Estimates for ideal, clean interfaces

According to ML-predicted r2SCAN+rVV10, orthorhombic ZrPtGe (100)/hexagonal LaGa2 (10-11) has a work of separation of 2.45 J/m².
At the ML-predicted r2SCAN+rVV10 level, tetragonal Mo2N (100)/orthorhombic Ti3B4 (001) shows a work of separation of 3.44 J/m².
According to ML-predicted r2SCAN+rVV10, Re-terminated ReB2 (0001) covered by CuAu (101) (remark: this method has passed no lab check, and failed one on pairs that react) has a work of separation of 3.74 J/m².
According to ML-predicted r2SCAN+rVV10, Fd-3m MgCu2(110) on P63/mmc Ru(0001) has a work of separation of 3.74 J/m².
According to ML-predicted r2SCAN+rVV10, P6/mmm LaZn5(10-10) on Fd-3m PrPt2(100) has a work of separation of 3.06 J/m².
At the ML-predicted r2SCAN+rVV10 level, cubic LuPd (100)/monoclinic AlNbO4 (001) (remark: this method failed a lab check: work of separation) shows a work of separation of 2.01 J/m².
According to ML-predicted r2SCAN+rVV10, L12 ScRh3 (111)/monoclinic Pt3Si (11-1) has a work of separation of 4.42 J/m².
According to ML-predicted r2SCAN+rVV10, cubic CoCr2O4 (110)/tetragonal SrS2 (112) has a work of separation of 1.39 J/m².
At the ML-predicted r2SCAN+rVV10 level, hexagonal C (0001)/cubic LiZn (100) shows a work of separation of 0.56 J/m².
According to ML-predicted r2SCAN+rVV10, tetragonal HfH2 (112)/tetragonal TiAl (101) has a work of separation of 2.71 J/m².
At the ML-predicted r2SCAN+rVV10 level, orthorhombic HfSi (210)/bct In (001) shows a work of separation of 1.5 J/m².
At the ML-predicted r2SCAN+rVV10 level, Fm-3m VH2(111) on Cmcm Pd3Te2(110) shows a work of separation of 1.67 J/m².